Surrogate-model predictions

{"compound": "SiC", "space_group": "P63mc", "system": "interstitial Cr carrying total charge +3, 4H", "method": "estimated r2SCAN", "hopping barrier for long-range diffusion [eV]": 3}
{"compound": "baddeleyite-type HfO2", "system": "V_O-Cu_i pair", "method": "ML-predicted HSE06", "binding energy associated with v_O(+2) + Cu_i(+1) → v_O–Cu_i(+3) [eV]": 0.26}